At the ML-r2SCAN+rVV10 level, BeB2H6 [Ibam] shows an electron effective mass of 0.84 mₑ. At the ML model of a dielectric-dependent hybrid with spin–orbit coupling level, LaAl0.75Sc0.25O3/SrZr0.75Hf0.25O3 on KTaO3(001) (remark: this method failed a lab check) shows a CBO (SrZr0.75Hf0.25O3 relative to LaAl0.75Sc0.25O3) of -0.45 eV. At the ML-r2SCAN+rVV10 level, the ML indium monoselenide/1T-TaSe2 interface shows an unrelaxed W_sep of 0.24 J m-2. According to ML-r2SCAN+rVV10, the cubic cadmium sulfide (110)/barium zirconate (100) interface, fit 3 (remark: this method failed a lab check) has an interfacial work of separation of 0.73 J m-2. According to ML-r2SCAN meta-GGA, the IrSe6Co (10-14) surface [R-3m] has an E_vac − EF of 5.27 eV. At the ML model of a dielectric-dependent hybrid with spin–orbit coupling level, β-AlIn0.25Ga0.75O3/β-Al1.25In0.25Ga0.5O3 on β-Al1.5In0.25Ga0.25O3(001) (remark: this method failed a lab check) shows a VBO (β-AlIn0.25Ga0.75O3 relative to β-Al1.25In0.25Ga0.5O3) of 0.08 eV. At the ML-HSE06 hybrid DFT level, the (021) surface of LuY15Mo16O48 [Cm] (from the bulk band edges) shows an ionisation energy of 4.49 eV. At the ML-r2SCAN meta-GGA level, Ca3LiBaAs3O12 [I-4m2] shows a mh* of 6.8 mₑ. At the ML-r2SCAN+rVV10 level, the HfCu3O5 (001) surface [C2] shows an E_surf of 1.11 J m-2. According to ML-r2SCAN with hybrid band edges, La0.7B0.3O1.5 on a 4H-SiC substrate (remark: a learned potential made the glass; this method failed a lab check) has a CBO (La0.7B0.3O1.5 relative to 4H-SiC) of 0.78 eV. According to ML-r2SCAN meta-GGA, Cu2Al2YLa [P-62m] has a bulk elastic modulus of 74 GPa. At the ML-r2SCAN+rVV10 level, the Sn3CuNb5 (11-22) surface [P6_3/mcm] shows an E_vac − EF of 4.31 eV.